Neither calculated nor measured, every value below is a machine-learned model's estimate of what the named method would find. Some random noise has been added.

For the neutral binding energy (referenced to the two isolated neutral defects, positive if pairing is favoured) for one Br atom in place of a host Ge atom and one H atom in place of a host Ge atom on neighbouring sites in SiGe, ordered as zinc blende (the real alloy is random), the ML-estimated HSE06 value is about 2.3 eV.
For reference, the ML-estimated HSE06 defect-pair binding energy for SiGe with Mg at a site normally held by Ge sitting right next to C substituting for Si (remark: all defects neutral) is about 1.6 eV.
The interstitial binding energy (relative to the existing neutral cluster and a distant neutral interstitial, positive if bound) that ML-estimated HSE06 assigns to a single Ta interstitial bound to a vacancy whose nearest neighbours include four Bi in Ge is 0.7 eV.
The ML-estimated HSE06 value of the association energy (energy released on pairing, with all species neutral) for a pair of adjacent defects in SiGe comprising an interstitial Zn atom and Na at a site normally held by Si is 3.9 eV.
The ML-estimated HSE06 functional places the binding energy (cost of moving the two defects far apart, all species neutral) for a single Sr atom replacing Ge and a substitutional Cr atom in adjacent positions in the germanium lattice at about 1.68 eV.
For the full dissociation energy (cost of separating the cluster into a vacancy and individual dopants, all neutral) of a vacancy with one Bi and three As on neighbouring lattice sites in Ge (Fd-3m), ML-estimated HSE06 yields 6.3 eV.
The interstitial trapping energy (energy before capture minus energy after, neutral charge states throughout) obtained with ML-estimated HSE06 for the defect in Ge (Fd-3m) made by adding the Zn interstitial to a vacancy decorated with three Bi on adjacent substitutional sites is about 2.5 eV.
The entry for silicon containing a single Bi atom replacing Si and a single Fe interstitial as nearest neighbours records the ML-estimated HSE06 defect-pair binding energy (all species neutral, positive for attraction) as about 0.32 eV.
Using ML-estimated HSE06, we find that the defect binding energy (pair and separate parts all uncharged, positive means bound) for one Na atom in an interstitial position in the first coordination shell of Y on the Si sublattice in Si (Fd-3m) is 2.4 eV.
System: the Ag interstitial held at a vacant site bordered by four B in substitutional positions in germanium; functional: ML-estimated HSE06; interstitial trapping energy (energy before capture minus energy after, neutral charge states throughout): 3.52 eV.
Method: ML-estimated HSE06; property: pair binding strength (energy by which the neutral pair lies below its separate neutral constituents); structure: the 1NN complex of interstitial Ta with a substitutional Ti atom in Ge (Fd-3m); value: 1.79 eV.
The incremental interstitial binding energy obtained with ML-estimated HSE06 for the O_i defect attached to a cluster of one Se substituted next to a vacancy in silicon (remark: all defects neutral) is about 2.47 eV.
For the N-on-Ge substitution directly beside a single F interstitial in SiGe, ordered as zinc blende (the real alloy is random), ML-estimated HSE06 gives the binding energy (energy released when two neutral defects form a neutral pair) as about 2.48 eV.
The ML-estimated HSE06 result for the defect binding energy (pair and separate parts all uncharged, positive means bound) of one vanadium atom in an interstitial position next to the F_i defect in germanium is 1.1 eV.
If ML-estimated HSE06 is used for interstitial F trapped by a dopant-vacancy complex of composition Ge4V in Si (Fd-3m), the resulting neutral-interstitial binding energy is 1.71 eV.
